Rough figures, taken from calculations and perturbed at random

{"formula": "baddeleyite-type hafnium dioxide", "case": "fluorine-vacancy pair (F_O–Va_O)", "xc": "approximate HSE06 hybrid DFT", "remark": "at or just beyond a band edge in HSE06", "E(2−/3−) - E_VBM [eV]": 6.28}
{"formula": "cubic Y2O3", "sg": "Ia-3", "case": "Ge on Y's site next to a vacancy of O", "xc": "approximate HSE06 hybrid DFT", "E(2−/3−) - E_VBM [eV]": 5.27}
{"formula": "diamond cubic Si", "sg": "Fd-3m", "case": "Sb on Si's site next to a vacancy of Si", "xc": "approximate HSE06 hybrid DFT", "E(0/−) - E_VBM [eV]": 0.61}
{"formula": "α-quartz silicon(IV) oxide", "sg": "P3₂21, No. 154", "case": "aluminum-tin pair (Al_Si–Sn_Si)", "xc": "approximate HSE06 hybrid DFT", "E(+/0) - E_VBM [eV]": 0.16}
{"formula": "zinc-blende Si₀.₅Ge₀.₅", "sg": "F4̄3m, No. 216", "case": "arsenic-fluorine pair (As_Si–Fᵢ), ordered alloy", "xc": "approximate HSE06 hybrid DFT", "remark": "As_Si–F_i(+2) can rearrange into a lower defect", "E(2+/0) - E_VBM [eV]": 0}
{"formula": "ordered Hf₀.₅Zr₀.₅O₂", "sg": "Pc, No. 7", "case": "yttrium-yttrium pair (Y_Hf–Y_Hf), ordered alloy", "xc": "approximate HSE06 hybrid DFT", "remark": "the host may rearrange around Y_Hf–Y_Hf(+2); the host may rearrange around Y_Hf–Y_Hf(+1)", "E(2+/+) - E_VBM [eV]": 0.06}
{"formula": "beta-gallia", "sg": "C2/m, No. 12", "case": "molybdenum-for-gallium substitution (Mo_Ga)", "xc": "approximate HSE06 hybrid DFT", "E(2+/+) - E_VBM [eV]": 2.1}
{"formula": "2H-MoS2", "sg": "P63/mmc", "case": "C on S's site", "xc": "approximate HSE06 hybrid DFT", "E(−/2−) - E_VBM [eV]": 1.23}
{"formula": "α-calcium difluoride", "case": "lanthanum-sodium pair (La_Ca–Na_Ca)", "xc": "approximate HSE06 hybrid DFT", "remark": "the host may rearrange around La_Ca–Na_Ca(-2)", "E(−/2−) - E_VBM [eV]": 9.04}
{"formula": "hexagonal lanthanum(III) oxide", "case": "zirconium-vacancy pair (Zr_La–Va_La)", "xc": "approximate HSE06 hybrid DFT", "remark": "the host may rearrange around Zr_La–v_La(+1); the host may rearrange around Zr_La–v_La(0)", "E(+/0) - E_VBM [eV]": 0.14}
{"formula": "alpha-aluminium oxide", "sg": "R3̄c, No. 167", "case": "magnesium-titanium pair (Mg_Al–Ti_Al)", "xc": "approximate HSE06 hybrid DFT", "E(+/0) - E_VBM [eV]": 0.44}
{"formula": "2H-aluminium nitride", "case": "gallium-silicon pair (Ga_Al–Si_Al)", "xc": "approximate HSE06 hybrid DFT", "E(+/−) - E_VBM [eV]": 5.47}
{"formula": "wurtzite GaN", "sg": "P63mc", "case": "Be on Ga's site next to Zn on Ga's site", "xc": "approximate HSE06 hybrid DFT", "E(−/2−) - E_VBM [eV]": 0.9}
{"formula": "wurtzite beryllium monoxide", "sg": "P6₃mc, No. 186", "case": "fluorine-vacancy pair (F_O–Va_O)", "xc": "approximate HSE06 hybrid DFT", "E(3+/+) - E_VBM [eV]": 3.31}
{"formula": "CuAu-type In₀.₅Ga₀.₅As", "case": "beryllium-vacancy pair (Be_Ga–Va_As), ordered alloy", "xc": "approximate HSE06 hybrid DFT", "E(2+/0) - E_VBM [eV]": 0.15}
{"formula": "dicopper oxide (Cu₂O)", "sg": "Pn3̄m, No. 224", "case": "magnesium-zinc pair (Mg_Cu–Zn_Cu)", "xc": "approximate HSE06 hybrid DFT", "remark": "the host may rearrange around Mg_Cu–Zn_Cu(0); the host may rearrange around Mg_Cu–Zn_Cu(-1); at or just beyond a band edge in HSE06", "E(0/−) - E_VBM [eV]": 1.73}
{"formula": "4H-carborundum", "case": "boron-vacancy pair (B_C–Va_C)", "xc": "approximate HSE06 hybrid DFT", "E(+/0) - E_VBM [eV]": 1.54}
{"formula": "rutile tin(IV) oxide", "case": "antimony-zinc pair (Sb_Sn–Zn_Sn)", "xc": "approximate HSE06 hybrid DFT", "E(+/0) - E_VBM [eV]": 0.51}
{"formula": "bixbyite scandium(III) oxide", "case": "nitrogen-vacancy pair (N_O–Va_O)", "xc": "approximate HSE06 hybrid DFT", "E(0/−) - E_VBM [eV]": 4.21}
{"formula": "zinc-blende gallium monoarsenide", "sg": "F4̄3m, No. 216", "case": "gallium-tellurium pair (Ga_As–Te_As)", "xc": "approximate HSE06 hybrid DFT", "E(0/−) - E_VBM [eV]": 0.53}
{"formula": "diamond-cubic Ge", "sg": "Fd-3m", "case": "Sb on Ge's site next to a vacancy of Ge", "xc": "approximate HSE06 hybrid DFT", "E(2−/3−) - E_VBM [eV]": 0.64}
{"formula": "cubic diamond (carbon)", "case": "aluminum-phosphorus pair (Al_C–P_C)", "xc": "approximate HSE06 hybrid DFT", "E(0/2−) - E_VBM [eV]": 4.87}
{"formula": "wurtzite zinc monoxide", "sg": "P6₃mc, No. 186", "case": "sodium-vacancy pair (Na_Zn–Va_Zn)", "xc": "approximate HSE06 hybrid DFT", "E(2−/3−) - E_VBM [eV]": 2.45}
{"formula": "monoclinic zirconium oxide", "case": "magnesium-nitrogen pair (Mg_Zr–N_O)", "xc": "approximate HSE06 hybrid DFT", "E(2+/+) - E_VBM [eV]": 2.29}
{"formula": "cubic boron nitride", "case": "magnesium-vacancy pair (Mg_B–Va_N)", "xc": "approximate HSE06 hybrid DFT", "E(2+/+) - E_VBM [eV]": 0.49}
{"formula": "zirconium(IV) silicate (ZrSiO₄)", "sg": "I4₁/amd, No. 141", "case": "phosphorus-vacancy pair (P_Si–Va_O)", "xc": "approximate HSE06 hybrid DFT", "E(−/3−) - E_VBM [eV]": 5.21}
{"formula": "cubic indium sesquioxide", "case": "vacancy-hydrogen pair (Va_O–Hᵢ)", "xc": "approximate HSE06 hybrid DFT", "remark": "the atom fills the vacancy", "E(3+/+) - E_VBM [eV]": 2.19}